Every entry in this file is a machine-learned estimate of what the listed functional would return, not a calculated or measured result. Some random noise has been added.

For the Ni–Cl complex (Ni_{Zn}–Clᵢ) in zinc-blende ZnS, we find the ML-estimated HSE association energy (neutral pair from neutral constituents, isolated defects minus complex) to be about 3.1 eV.
ML-estimated HSE | Ru at an interstitial site complexed with Au at the Hf position (Ru_i–Au_Hf) in m-HfO2 | association energy (positive = bound) for neutral pair from neutral constituents | 4.8 eV
What does ML-estimated HSE give for the binding energy of the complex (positive if bound) for neutral defects of C on Ga's site next to interstitial N in β-Ga2O3 (C2/m)? 3.3 eV.
For a complex of the Si vacancy and an Al-on-Si substitution (V_Si–Al_Si) in zircon-type ZrSiO₄, the ML-estimated HSE association energy (neutral defects, positive = bound) is -0.2 eV.
According to ML-estimated HSE, the E_bind (isolated defects minus complex) for neutral defects for the Zn-P pair (Zn_i–P_Hf) in zircon-type hafnium silicate equals 4.21 eV.
The ML-estimated HSE functional places the binding energy (neutral defects, energy cost of separating the pair) for a nearest-neighbor F<sub>O</sub>–W<sub>i</sub> pair in cuprite (Cu<sub>2</sub>O) at 2.32 eV.
What does ML-estimated HSE give for the binding energy of the complex (positive if bound) for neutral pair from neutral constituents of interstitial nitrogen next to carbon substituting for strontium (N_i–C_Sr) in tetragonal SrTiO3 (I4/mcm)? 5.0 eV.
In ML-estimated HSE, the E_b (energy cost of separating the pair) for neutral pair from neutral constituents associated with the Co-Cu pair (Co_i–Cu_i) in ferroelectric orthorhombic hafnium oxide is 0.4 eV.
[ML-estimated HSE] The binding energy of the complex for neutral defects (positive = bound) for the Auᵢ–Agᵢ center in CuAu-I ordered In₀.₅Ga₀.₅As (P4̄m2, #115, modeled as an ordered alloy) is 0.8 eV.
The ML-estimated HSE value of the binding energy (positive if they attract) (between neutral defects) for the $\mathrm{As_{Si}}$–$\mathrm{Mn_{Si}}$ complex in Si$_{2}$N$_{2}$O (Cmc2$_{1}$, no. 36) is about 5.01 eV.
Modelling a sodium–titanium defect pair (Na$_\text{i}$–Ti$_\text{i}$) in 3C-SiC with ML-estimated HSE, one finds that the pair binding energy (neutral defects, isolated defects minus complex) is 2.0 eV.
For the Feᵢ–Ag(Mg) pair in Mg1 O1, ML-estimated HSE gives the association energy (positive means attraction) for neutral pair from neutral constituents as 5.1 eV.
The defect-defect binding energy that ML-estimated HSE assigns to a single palladium adatom and substitutional silicon on the W site side by side in 1L-WSe2 (remark: all defects neutral) is about 3.0 eV.
Going by ML-estimated HSE, the binding energy (energy released on pairing) for neutral pair from neutral constituents for a pair made of a Ta interstitial and interstitial Ti (Ta_i–Ti_i) in tetragonal strontium titanium trioxide (I4/mcm) should be 1.1 eV.
The ML-estimated HSE functional places the association energy for neutral pair from neutral constituents (isolated defects minus complex) for the zinc interstitial complexed with platinum replacing titanium (Zn<sub>i</sub>–Pt<sub>Ti</sub>) in rutile TiO<sub>2</sub> at 1.8 eV.
ML-estimated HSE puts the binding energy (positive means attraction) for neutral defects for the (Bi_N + Si_N) complex in wurtzite GaN at 1.5 eV.
